Neural-network predictions for known or invented materials.

With ML-r2SCAN+rVV10, we obtain for ZnS(10-10) (P63mc) [4H polytype] with a CoPt(101) (P4/mmm) overlayer (remark: this method failed a lab check) a work of separation of 1.5 J/m².
Calculations on Ag(110) (Fm-3m) with a TaAs(001) (I41md) overlayer, fit 4 with ML-r2SCAN+rVV10 (remark: this method failed a lab check) yield a work of separation of 3.1 J/m².
With ML-r2SCAN+rVV10, we obtain for SiB3(100) (Imma) with a C(0001) (P63/mmc) overlayer (remark: this method failed a lab check) a work of separation of 0.4 J/m².
With ML-r2SCAN+rVV10, we obtain for SrBi2Ta2O9(100) (Cmc21) with a SrZrO3(010) (Pnma) overlayer (remark: this method failed a lab check) a work of separation of 1.9 J/m².
Calculations on Mo2B(001) (I4/mcm) with an IrO2(101) (P42/mnm) overlayer with ML-r2SCAN+rVV10 (remark: this method failed a lab check) yield a work of separation of 5.5 J/m².
Calculations on SrO(100) (Fm-3m) with a Cu15Si4(110) (I-43d) overlayer with ML-r2SCAN+rVV10 (remark: this method failed a lab check) yield a work of separation of 1.2 J/m².
Calculations on I4/mmm Ba4As2O(001) on F-43m AlAs(110) with ML-r2SCAN+rVV10 (remark: this method failed a lab check) yield a work of separation of 0.6 J/m².
Calculations on ScPtSb(110) (F-43m) with a MnIr(101) (P4/mmm) overlayer with ML-r2SCAN+rVV10 (remark: this method failed a lab check) yield a work of separation of 3.1 J/m².
Calculations on KF(100) (Fm-3m) with a BaPdS2(110) (Cmcm) overlayer with ML-r2SCAN+rVV10 (remark: this method failed a lab check) yield a work of separation of 0.4 J/m².
Calculations on BaZnOS(001) (Cmcm) with a MgCN2(01-12) (R-3m) overlayer with ML-r2SCAN+rVV10 (remark: this method failed a lab check) yield a work of separation of 0.6 J/m².
With ML-r2SCAN+rVV10, we obtain for In2Ge2O7(010) (C2/m) with a CdS(110) (F-43m) overlayer, fit 3 (remark: this method failed a lab check) a work of separation of 1.0 J/m².
Calculations on PrCd(110) (Pm-3m) with a CoSn2(100) (I4/mcm) overlayer with ML-r2SCAN+rVV10 (remark: this method failed a lab check) yield a work of separation of 1.9 J/m².